ML estimates for known or invented materials:

[ML-r2SCAN with HSE06 band edges] Na3InP2 (P21/c), Na on P's site (remark: further charges may be stable): transition level above valence band (+1/0) = 0.82 eV
[ML-r2SCAN+rVV10 with HSE06 band edges] P-3m1 SnS2(0001) on Pnnm InS(101): valence offset (film less substrate) = -1.59 eV
[an ML model of a learned potential] amorphous Si0.63Al0.22Y0.15O1.81: density = 2.75 g/cm³
[ML-r2SCAN] Zr (P63/mmc), dilute Bi solute: heat of solution from its element = -0.94 eV
[ML-HSE06] amorphous S88Ta12 oxide (remark: a learned potential made the glass): predicted gap with tail states = 4.85 eV
[ML-r2SCAN+rVV10] amorphous Al0.55In0.45Ox (remark: a learned potential made the glass): Young's modulus = 126 GPa
[ML-r2SCAN] tetragonal Ge4PtRh3Sr2 (P-4m2): plasma frequency = 4.06 eV
[ML-r2SCAN with HSE06 band edges] BaZn2As2 (P-3m1), As vacancy, in the growth that favours it most (remark: further charges may be stable): formation energy with Fermi level in mid gap = 1.76 eV
[ML-r2SCAN+rVV10 with HSE06 band edges] scheelite-type HfGeO4(001) covered by K(110): electron barrier = 1.07 eV
[ML-r2SCAN+rVV10] orthorhombic Cu2Se (Pnnm): plasma frequency = 1.60 eV
[ML-r2SCAN+rVV10 with HSE06 band edges] tetragonal Ba2ZrO4(001) grown on antiferroelectric PbZrO3(011): valence offset (film less substrate) = -0.20 eV
[ML-r2SCAN+rVV10] (10-6) monoclinic BaCuScSe3 surface (P2_1/m): surface energy = 0.64 J/m²
[ML-r2SCAN+rVV10] amorphous SiTiOx (Si:Ti = 96:4) (remark: a learned potential made the glass): Young's modulus = 66 GPa
[ML-PBEsol] triclinic Mo6Se8Ti (P-1): resistivity at 300 K = 239 μΩ cm
[ML-r2SCAN with HSE06 band edges] scheelite-type AsLuO4, vacancy on the arsenic sublattice (remark: further charges may be stable): transition level above valence band (0/-1) = 3.07 eV
[ML-HSE06] hexagonal BiRbRh (P6_3/mmc): predicted band gap = 0.00 eV
[ML-HSE06] amorphous As49S51 (remark: a learned potential made the glass): predicted gap without tail states = 2.47 eV
[ML-r2SCAN] amorphous As29Ge29Ta42 (remark: a learned potential made the glass): static dielectric constant = 19.1
[ML-r2SCAN+U and HSE06] monoclinic GaNO3 (C2/c): static dielectric constant = 7.4
[ML-PBEsol] tetragonal Bi2Ca3Hf7Te5Y2 (I4/mmm): shear modulus = 34.9 GPa
[ML-r2SCAN+rVV10] orthorhombic CsNb2RbSe6 (C222_1): hole mass = 0.97 m_e
[ML-r2SCAN+D3] amorphous Ge22Sb28Se50 (remark: a learned potential made the glass): formation energy = -0.12 eV/atom
[ML-r2SCAN] tetragonal AgF6PdTl2 (I4/m): formation energy = -1.66 eV per atom
[an ML model of a learned potential] amorphous Te0.67S0.24As0.09: density = 5.10 g/cm³
[ML-r2SCAN] TaNb6W5 (Immm), (100) surface: surface energy = 2.84 J/m²
[an ML model of a dielectric-dependent hybrid+SOC] SrSnO3/BaZrO3 heterostructure grown on PbHfO3(001) (remark: this method failed a lab check): electron barrier from the first layer into the second = 1.50 eV
[ML-r2SCAN+rVV10] graphite contact to single-layer InSe: unrelaxed work of separation = 0.26 J/m²
[ML-r2SCAN] Os3Al2Ge3 (P-4n2), (100) surface: surface energy = 2.24 J/m²
[ML-HSE06] orthorhombic O3U (Pnma): predicted band gap = 3.47 eV
[ML-RPBE] (111) monoclinic As2Ga9P3Sb4 surface (Cm): adsorption energy of O by RPBE = 0.46 eV
[ML-r2SCAN] cubic B3H12La (Fm-3c): mean electron effective mass = 4.8 electron masses
[ML-r2SCAN] ScTiCo2 (Fm-3m): formation energy = -0.33 eV per atom